Calculated results with some random noise added

monoclinic HfO2 (space group P21/c), In_Hf-Mg_Hf pair / approximate HSE06 (remark: the host may rearrange around In_Hf–Mg_Hf(+2); the host may rearrange around In_Hf(+1); the host may rearrange around Mg_Hf(+2)) / pair binding energy for a Fermi level at the host's own trapped hole's level 0.31 eV
alpha-Al2O3, nearest-neighbour configuration of Y occupying one Al site and an extra H atom between lattice sites / approximate HSE06 / binding energy (positive if they attract) (Y_Al(0) + H_i(-1) → Y_Al–H_i(-1)) 0.5 eV
InGaZnO4 (space group P2/m), complex of a N_O substitution and substitutional N on the O sublattice, an ordered alloy / approximate HSE06 (remark: N_O–N_O(+3) may not be converged; the host may rearrange around N_O(+3); N_O(+3) may not be converged) / binding energy (attraction positive) for N_O(0) + N_O(+3) → N_O–N_O(+3) 3.3 eV
β-Ga2O3, Ca_Ga-F_O complex / approximate HSE06 / charge-neutral pair binding energy 3.55 eV
CaF2 (space group Fm-3m), nearest-neighbor pair of a missing Ca atom and substitutional La on the Ca sublattice / approximate HSE06 (remark: the host may rearrange around La_Ca–v_Ca(+2); a lower state of La_Ca–v_Ca(+2) may be missing; the host may rearrange around v_Ca(+1); a lower state of v_Ca(+1) may be missing) / equilibrium binding energy at the host's own trapped hole's level 0.08 eV
zinc-blende GaAs, 0 state of O in interstitial configuration / approximate r2SCAN / migration barrier (in all three dimensions) 1.79 eV
β-Si3N4, Al on Si's site next to B on Si's site / approximate HSE06 / neutral-state association energy 0.79 eV
GaP (space group F-43m), Ge migration by the interstitial mechanism, zinc-blende, charge +2 / approximate r2SCAN / energy barrier for diffusion (excluding formation) (in all three dimensions) 1.5 eV
Si2N2O (space group Cmc21), Ti migration by the interstitial mechanism, orthorhombic, charge +2, unpaired electrons: 2 / approximate HSE06 / migration barrier (along [0 0 1]) 1.04 eV
bixbyite In2O3, vacancy-assisted Ge on In sites (with V_In) in the -2 charge state / approximate r2SCAN / hopping barrier for long-range diffusion (in all three dimensions) 1.73 eV
wurtzite AlN, nearest-neighbor pair of carbon in place of one nitrogen atom and a boron atom occupying an aluminum site / approximate HSE06 (remark: B_Al–C_N(+5) has rearranged away from the named sites; B_Al–C_N(+5) may not be converged; B_Al–C_N(+3) has rearranged away from the named sites) / (+5/+3) level measured from the valence band maximum 0 eV
4H-SiC (space group P63mc), C on the Si site paired with a F atom at an interstitial site / approximate HSE06 (remark: the host may rearrange around C_Si–F_i(+1); C_Si–F_i can rearrange into a lower defect) / E(+1/-1) − E_VBM 1.95 eV